According to ML-r2SCAN, AgF9Mg2Na3 (#164) has a states at Fermi level of 0.14 per eV per atom.

At the ML-r2SCAN level, Au3Mg2Zr3 (#147) shows a states at Fermi level of 0.58 per eV per atom.